Estimated by a model fitted to DFT

BeO2H2(001) (P2_12_12_1) with a TiRe(100) (Pm-3m) overlayer by estimated r2SCAN+rVV10 (remark: this method failed a lab check: work of separation) => work per unit area to separate the interface into two free surfaces 2.69 J/m2
Sr2NI(0001) (R-3m) with a PtTe(0001) (R-3m) overlayer by estimated r2SCAN+rVV10 (remark: this method failed a lab check: work of separation) => work per unit area to separate the interface into two free surfaces 0.25 J/m2